ML estimates for materials that may not exist (not first-principles results).

| crystal | symmetry | case | theory | remark | result |
|---|---|---|---|---|---|
| Ti4V2GaC4 | Imm2 | - | ML-r²SCAN | - | plasma frequency ω_p 2.67 eV |
| PbMg7Zn4O12 | P3m1 | vacancy on the Pb sublattice, growth conditions giving the lowest defect formation energy | ML-r2SCAN with HSE06 band edges | further charges may be stable | defect formation energy E^f for a mid-gap Fermi level -0.59 eV |